## CoMnYSi₂ [C2/m, monoclinic]
ML-r2SCAN results
elastic constant (C44): 102.1 GPa

## LaSe₃Fe₂ [Cmmm, orthorhombic]
ML-r2SCAN results
elastic constant (C44): 23.5 GPa

## VNiPd6 [I4/mmm]
ML-r2SCAN results
elastic constant (C44): 97.8 GPa

## Pd₉ZrMg₂ [P4/mmm, tetragonal]
ML-r2SCAN results
elastic constant (C44): 80.5 GPa

## Cu₂Rh₂Y₃Si₄ [Immm, orthorhombic]
ML-r2SCAN results
elastic constant (C44): 77.8 GPa

## RhPt5Te [I4/mmm]
ML-r2SCAN results
elastic constant (C44): 46.5 GPa

## InPrO₃ [Imma, orthorhombic]
ML-r2SCAN results
elastic constant (C44): 59.2 GPa

## C₂₄H₂₈B₂N₁₆O₂Mg [P-1, triclinic]
ML-r2SCAN+rVV10 results
elastic constant (C44): 7.9 GPa

## AuNiSb [F-43m, cubic]
ML-r2SCAN results
elastic constant (C44): 25.7 GPa

## Sn₃Sc₄Y₂O₂ [I4/mmm, tetragonal]
ML-r2SCAN results
elastic constant (C44): 44.2 GPa

## ordered ScTe₀.₅S₁.₅ [P-3m1, trigonal]
ML-r2SCAN+rVV10 results
elastic constant (C44): 8.9 GPa

## Ba12SiGe4Au10 [I-4m2]
ML-r2SCAN results
elastic constant (C44): 13.7 GPa

## Ga₉AgY₂ [P4/mmm, tetragonal]
ML-r2SCAN results
elastic constant (C44): 35.5 GPa

## Rh₂SbTe₂ [P6₃/mmc, hexagonal]
ML-r2SCAN results
elastic constant (C44): 28.6 GPa

## ZrInCuSe₂S [Cmcm, orthorhombic]
ML-r2SCAN results
elastic constant (C44): 18.4 GPa

## InZrHf [R3m, rhombohedral]
ML-r2SCAN results
elastic constant (C44): 42.8 GPa